ML-r2SCAN predicts that amorphous cobalt-niobium-phosphorus (60 at.% Co, 12 at.% Nb and 28 at.% P) (remark: a learned potential made the glass) has a mean number of nearest neighbours of 11.5.

ML-r²SCAN+U shifted to the HSE06 gap predicts that Al2V3Cu3Ge3O15 (space group Ia-3d) has a Vd of 13.7.